Surrogate-model predictions

Q: What does ML-estimated r2SCAN+rVV10 give for hexagonal CaAgP(10-10) covered by trigonal Hf<sub>2</sub>N<sub>2</sub>S(0001)?
A: The work of separation is 1.09 J/m2.

Q: What does ML-estimated r2SCAN+rVV10 give for tetragonal Bi<sub>2</sub>O<sub>2</sub>Se(101) covered by fcc Au(111) (remark: this method failed a lab check: work of separation)?
A: The work of separation is 0.7 J/m2.

Q: What does ML-estimated r2SCAN+rVV10 give for tetragonal AlInP<sub>2</sub>(001) [zincblende (100)] covered by cubic SrTiO<sub>3</sub>(110)?
A: The work of separation is 0.73 J/m2.

Task: estimate the ML-estimated r2SCAN+rVV10 result for tetragonal Ba<sub>2</sub>SnO<sub>4</sub>(001) covered by monoclinic SrBi<sub>2</sub>O<sub>4</sub>(100).
Answer: work of separation 0.35 J/m2

Task: estimate the ML-estimated r2SCAN+rVV10 result for orthorhombic AuSn<sub>4</sub>(010) covered by perovskite Ti<sub>3</sub>AlC(100).
Answer: work of separation 2.31 J/m2

Task: estimate the ML-estimated r2SCAN+rVV10 result for the LaPO<sub>4</sub>(001) (monazite type)/NiAl(110) interface (remark: this method failed a lab check: a work of adhesion's change between two substrates).
Answer: work of separation 0.75 J/m2

Task: estimate the ML-estimated r2SCAN+rVV10 result for the HfSiO<sub>4</sub>(100) (zircon type)/Ce(111) interface (remark: this method failed a lab check: a work of adhesion's change between two substrates).
Answer: work of separation 1.54 J/m2

Q: What does ML-estimated r2SCAN+rVV10 give for cubic Mo<sub>3</sub>Ge(100) covered by C15 HfMo<sub>2</sub>(100)?
A: The work of separation is 5.15 J/m2.

Task: estimate the ML-estimated r2SCAN+rVV10 result for rhombohedral BaTiF<sub>6</sub>(11-20) covered by monoclinic Ir<sub>4</sub>Si<sub>5</sub>(100) (remark: this method failed a lab check: work of separation).
Answer: work of separation 0.46 J/m2

Task: estimate the ML-estimated r2SCAN+rVV10 result for Al3Sc(111) on ZrN(001) (rock salt structure) (remark: this method has passed no lab check, and failed one on pairs that react).
Answer: work of separation 1.83 J/m2

Task: estimate the ML-estimated r2SCAN+rVV10 result for cubic Li<sub>3</sub>Sb(100) covered by cubic LaTe(100) (remark: this method failed a lab check: work of separation).
Answer: work of separation 0.98 J/m2

Task: estimate the ML-estimated r2SCAN+rVV10 result for Hf(0001) on B-ended Mo2B(001) (CuAl2 structure) (remark: this method has passed no lab check, and failed one on pairs that react).
Answer: work of separation 4.78 J/m2

Task: estimate the ML-estimated r2SCAN+rVV10 result for tetragonal AuI(001) covered by B2 TiRe(100) (remark: this method failed a lab check: work of separation).
Answer: work of separation 1.5 J/m2

Q: What does ML-estimated r2SCAN+rVV10 give for I4/mcm Ta2Ni(110) on P-3m1 BaMg2Bi2(0001) (remark: this method failed a lab check: work of separation)?
A: The work of separation is 2.74 J/m2.

Task: estimate the ML-estimated r2SCAN+rVV10 result for Pa-3 CuS2(110) on Pna21 BiInO3(010) (remark: this method failed a lab check: work of separation).
Answer: work of separation 1.13 J/m2

Q: What does ML-estimated r2SCAN+rVV10 give for tetragonal HfO<sub>2</sub>(101) covered by orthorhombic PtGeSe(010)?
A: The work of separation is 0.55 J/m2.

Q: What does ML-estimated r2SCAN+rVV10 give for F-43m AlSb(110) on Fm-3m HfO2(110)?
A: The work of separation is 1.32 J/m2.

Q: What does ML-estimated r2SCAN+rVV10 give for cubic BaSnO<sub>3</sub>(100) covered by hexagonal YCuO<sub>2</sub>(11-22)?
A: The work of separation is 2.08 J/m2.

Task: estimate the ML-estimated r2SCAN+rVV10 result for cubic BaSnO<sub>3</sub>(100) covered by PbFCl-type LaSF(101).
Answer: work of separation 1.51 J/m2

Q: What does ML-estimated r2SCAN+rVV10 give for the MgTiO<sub>3</sub>(10−14) (ilmenite type)/Cu(111) interface (remark: this method failed a lab check: a work of adhesion's change between two substrates)?
A: The work of separation is 0.88 J/m2.

Q: What does ML-estimated r2SCAN+rVV10 give for orthorhombic In<sub>4</sub>Te<sub>3</sub>(010) covered by cubic SnF<sub>3</sub>(110)?
A: The work of separation is 0.27 J/m2.

Task: estimate the ML-estimated r2SCAN+rVV10 result for P-3m1 Ag2BaS2(0001) on Fm-3m SrO(100).
Answer: work of separation 0.91 J/m2

Q: What does ML-estimated r2SCAN+rVV10 give for α-GaGeTe(0001) covered by antiperovskite Ti<sub>3</sub>AlN(111) (remark: this method failed a lab check: work of separation)?
A: The work of separation is 1.03 J/m2.

Q: What does ML-estimated r2SCAN+rVV10 give for Pmmn TaNi3(010) on F-43m SiC(110) (remark: this method failed a lab check: work of separation)?
A: The work of separation is 4.2 J/m2.

Q: What does ML-estimated r2SCAN+rVV10 give for the Zr-terminated ZrB<sub>2</sub>(0001) (aluminium diboride type)/CoAl(110) interface (remark: this method has passed no lab check, and failed one on pairs that react)?
A: The work of separation is 4.47 J/m2.

Task: estimate the ML-estimated r2SCAN+rVV10 result for the N-terminated Ta<sub>2</sub>N(0001) (ε-Fe2N type)/Zr(0001) interface (remark: this method has passed no lab check, and failed one on pairs that react).
Answer: work of separation 4.64 J/m2

Q: What does ML-estimated r2SCAN+rVV10 give for half-Heusler YNiSb(110) covered by trigonal HfS<sub>2</sub>(0001)?
A: The work of separation is 0.97 J/m2.

Q: What does ML-estimated r2SCAN+rVV10 give for fcc Pb(100) covered by orthorhombic HfSi(001)?
A: The work of separation is 1.47 J/m2.

Q: What does ML-estimated r2SCAN+rVV10 give for rhombohedral RbPrSe<sub>2</sub>(10-11) covered by fcc Ag(100) (remark: this method failed a lab check: work of separation)?
A: The work of separation is 0.53 J/m2.

Q: What does ML-estimated r2SCAN+rVV10 give for orthorhombic BaSi<sub>2</sub>O<sub>5</sub>(100) covered by orthorhombic Cu<sub>3</sub>Ge(100) (remark: this method failed a lab check: work of separation)?
A: The work of separation is 0.31 J/m2.

Task: estimate the ML-estimated r2SCAN+rVV10 result for monoclinic ZrTe<sub>3</sub>(001) covered by hexagonal Pm(0001).
Answer: work of separation 2.12 J/m2

Q: What does ML-estimated r2SCAN+rVV10 give for bcc Ta(111) covered by cubic PdCu<sub>3</sub>(111)?
A: The work of separation is 4.15 J/m2.